Compound & Symmetry & Functional & Fraction of daylight transmitted by a 10-nm-thick film [%] \\
\hline
CuRuMg$_2$As$_2$ & Ibam, orthorhombic & ML-r2SCAN & 43.3 \\
Sc3RhAgGa3Ge & P-6 & ML-r2SCAN & 22.8 \\
hexagonal Y$_4$NSe$_2$Te & P6$_3$/mmc, hexagonal & ML-r2SCAN & 56.6 \\
tetragonal La-Cu-Bi compound La$_2$Cu$_2$Bi & P4/mbm, tetragonal & ML-r2SCAN & 26.2 \\
rhombohedral Ca-Al-Au-Ga compound CaAl$_2$Au$_2$Ga$_2$ & R$\bar{3}$m, rhombohedral & ML-r2SCAN & 35.5 \\
monoclinic Ir-Sn-Bi compound Ir$_4$Sn$_2$Bi$_5$ & C2/m, monoclinic & ML-r2SCAN+rVV10 & 22.4 \\
SrMnGe2 & R-3m & ML-r2SCAN & 33.7 \\
tetragonal barium chromium cobalt phosphide (BaCrCoP$_2$) & I$\bar{4}$m2, tetragonal & ML-r2SCAN & 38.5 \\
monoclinic strontium silver tantalum oxide (SrAg$_2$TaO$_8$) & C2/m, monoclinic & ML-r2SCAN+U & 75.0 \\
cubic Mg-Ni-Sr-Ga compound MgNiSrGa & F$\bar{4}$3m, cubic & ML-r2SCAN & 37.4 \\
orthorhombic Ca-Pt-Zn compound Ca$_3$PtZn$_2$ & Ibam, orthorhombic & ML-r2SCAN & 44.0 \\
orthorhombic Ti-Mn-Al-Ga compound Ti$_{20}$MnAl$_7$Ga$_4$ & Cmmm, orthorhombic & ML-r2SCAN & 20.9 \\